Approximate values from a learned model for real and hypothetical materials (not calculations).

ML-DFT (r2SCAN) predicts that the a-ZrO2–IrCd interface, with 2 O/nm² at the interface (remark: a learned potential made the glass; this method failed a lab check) has an effective workfunction Φ_eff of 4.44 eV.

ML-DFT (r2SCAN) gives GdO28Sn2TaV8 (space group P2_1/c, No. 14) a direction-averaged phonon thermal conductivity of the isotopically pure crystal at 300 K from the Boltzmann transport equation with r2SCAN of 1.44 W/(m·K).

ML-r2SCAN+D3 gives amorphous Sb33Ga5S33Se29 (remark: a learned potential made the glass) a per-atom formation energy of -0.24 eV/atom.

ML-r2SCAN+rVV10 predicts that C24H16Br4I2N4O4Ru2 (space group P-1, No. 2) has an effective mass of a hole (m*h) of 13.1 m₀.